# A fitted model's guesses for real and hypothetical materials (not first-principles results)

We ran ML-r2SCAN meta-GGA on Hf<sub>2</sub>Ti<sub>3</sub>Mo<sub>2</sub>W<sub>3</sub>N<sub>10</sub> (space group P4/mmm, tetragonal) and found that its imaginary part of the interband dielectric function at 1 eV is 41.9. We ran ML-r2SCAN meta-GGA on In<sub>14</sub>GaSe (space group P4/mmm, tetragonal) and found that its imaginary part of the interband dielectric function at 1 eV is 77. When Ba<sub>6</sub>Zr<sub>2</sub>Ir<sub>3</sub>O<sub>13</sub> (space group Imm2, orthorhombic) is calculated with ML-r2SCAN meta-GGA, the imaginary part of the interband dielectric function at 1 eV is 0.65. When MgAu<sub>3</sub> (space group Pm-3m, cubic) is calculated with ML-r2SCAN meta-GGA, the imaginary part of the interband dielectric function at 1 eV is 13.3. When ScCaPt4Ga2 (space group P-6m2) is calculated with ML-r2SCAN meta-GGA, the imaginary part of the interband dielectric function at 1 eV is 31.2. We ran ML-r2SCAN meta-GGA on Ba<sub>2</sub>Nb<sub>5</sub>Ge<sub>5</sub>Pt (space group I4mm, tetragonal) and found that its imaginary part of the interband dielectric function at 1 eV is 24.9. When PdPt4 (space group Immm) is calculated with ML-r2SCAN meta-GGA, the imaginary part of the interband dielectric function at 1 eV is 45.0. We ran ML-r²SCAN+rVV10 on Sr<sub>6</sub>RhNb (space group C2, monoclinic) and found that its imaginary part of the interband dielectric function at 1 eV is 26.4. We ran ML-r2SCAN meta-GGA on Sr<sub>3</sub>YRh<sub>4</sub> (space group P4/mmm, tetragonal) and found that its imaginary part of the interband dielectric function at 1 eV is 21.7. We ran ML-r²SCAN+rVV10 on Y<sub>6</sub>ScTe<sub>8</sub> (space group Fm-3m, cubic) and found that its imaginary part of the interband dielectric function at 1 eV is 3.96. We ran ML-r2SCAN meta-GGA on Mg<sub>8</sub>Sc<sub>2</sub>Ti<sub>3</sub>Pd<sub>10</sub>Pt<sub>12</sub> (space group P3m1, trigonal) and found that its imaginary part of the interband dielectric function at 1 eV is 39.2. We ran ML-r2SCAN meta-GGA on SrIrCuSi<sub>2</sub> (space group I-4m2, tetragonal) and found that its imaginary part of the interband dielectric function at 1 eV is 28.4.